Hf$_{28}$Al$_8$Ge$_4$Pt$_{21}$S$_3$ (space group P6/mmm); ML-r²SCAN; shear modulus of elasticity: 76 GPa
BaGe2Te2 (space group P-3m1); ML-r2SCAN+rVV10; shear modulus of elasticity: 9.6 GPa